Estimates, from a fitted model

Columns: ML-estimated energy gap [electron volts]; ML-estimated thermal conductivity κ [W/(m K)]; ML-estimated formation enthalpy per atom [eV per atom]
SrH2O2 = 6.17, 8.1, -2.01
Li0.1Na0.9AsSe2 = 1.72, 0.80, -0.61
Dy2CoBO6 = 2.60, 2.95, -3.03
La2MgZrO6 = 5.20, 3.55, -3.68
cubic Rb2SnBr5.86Cl0.14 [Fm-3m, #225] = 2.92, 0.60, -1.46
Mg2AsHoSe5 = 1.73, 0.98, -1.24
W2AgLiO7 = 3.21, 1.64, -1.98
Li3ClO [Pm-3m] = 6.84, 4.39, -2.07
Ni3Ta2Se8 = 0.65, 2.45, -0.64
cubic CdCr2O2.4S1.6 [Fd-3m, #227] = 1.93, 4.89, -1.62
Ba8.007Ge2.043Bi1.9872Al5.9618Se24 = 1.81, 0.474, -1.40
Sc6AlZn3Ag5Se16 = 1.48, 0.79, -1.18
Zn4Ta2O9 = 4.26, 3.33, -2.42
PbBr3 = 2.52, 0.474, -0.78
Rb2Ba0.2Ca0.8Nb2Se11 = 1.47, 0.58, -0.95
La3N0.85O0.15S3 = 2.28, 1.50, -2.39